Estimates, from a fitted model

Columns: ML-estimated atomic volume [Å³]; ML-estimated formation enthalpy [eV/atom]
Cs2ThP2O8 (I41/amd): 17.70, -3.04
UIn: 25.5, -0.17
UGeO: 17.02, -2.01
K2PoBr6: 35.0, -1.20
ThAg3: 21.3, -0.16
RbNpSe2O8: 15.93, -1.81
Sn2ThS (P63/mmc): 25.4, -1.13
ThB2: 13.62, -0.72
ThK3F7: 17.32, -3.69
UZnO4: 12.89, -2.77
CePo: 34.5, -1.43
Th3Nb2N6: 14.72, -1.66
Rb2Ni2U3O12: 15.54, -2.73
ThSnTi: 24.9, -0.55
CsNpW2O8: 15.33, -2.66
Fe3NpC2: 11.43, -0.21
Ba6Na2Co2U2O17: 14.94, -2.85
Rb3U3Te2O13: 18.43, -2.60
AmS2: 20.9, -1.87
KUF5: 15.67, -3.79
Cs3Np6S2F4: 26.8, -1.94
Th2PbRu: 25.8, -0.56
AmAs: 25.6, -1.46
RbNpSiO5 (Pmn2_1, No. 31): 16.10, -3.10